Estimates, from a fitted model

Columns: ML-estimated bandgap [eV]; ML-estimated average volume per atom [Å³ per atom]; ML-estimated optical dielectric constant
Bi1.84Al0.16S3 | 1.28 24.9 12.3
CaPO3 | 6.62 13.34 2.76
KSr2Co2N3 | 0.69 18.93 6.8
CaFBiS2 | 1.08 21.7 11.3
GdH2BrO5 | 4.95 12.21 3.29
Ba2Ge0.8Si0.2Sb4S10 | 2.10 26.0 6.9
Pb0.83Sr0.17S (Fm-3m) | 1.09 26.5 12.6
Ta4NiO11 | 3.69 11.38 5.1
Mg3As1.9Sb0.1 | 1.70 22.9 8.3
Rb0.95K0.05NiCl3 | 3.36 24.8 2.87
Zn1.7Hg0.3GaCuS4 | 2.24 19.50 5.9
P0.03As0.97S2 (C2/m, No. 12) | 2.17 23.5 7.4
Lu0.56Tb0.44VO4 | 3.57 13.23 4.00
Zn3InSbAs2 | 0.63 23.5 14.5
VK(IO4)2 | 2.50 15.71 4.13
Si0.15Ge0.85 | 0.86 22.2 15.0
Nb2Tl4O11 | 2.45 12.96 5.9
Na0.2K0.8F | 10.34 17.69 1.85
Bi4Sn7Se13 | 0.44 27.8 23.4
Sr3GdAl2P5 | 1.52 24.6 7.9
Li2BaPbS4 | 2.19 23.9 5.1
CdMn2S4 (Pbcm, No. 57) | 1.62 20.2 7.3
KAg3S2 | 1.29 22.2 6.2
KSr0.99Cs0.01CO3F | 6.41 16.07 2.39
Cs2LiScBr6 | 4.56 32.6 3.19
Cu3Te3.67PO0.33 (Pmn21, No. 31) | 0.65 24.2 12.8
KZn2BCl2S3 | 4.94 24.8 3.39
LiBaGdGe3O9 | 4.96 14.23 3.23
Zn0.75Cu0.25I2O6 | 2.59 14.65 3.89
Ba2NdAg5S6 | 1.94 23.3 6.4
SrMnIn2S5 | 1.77 22.5 6.4
HgTeCl0.05Br0.95 | 1.99 31.9 7.5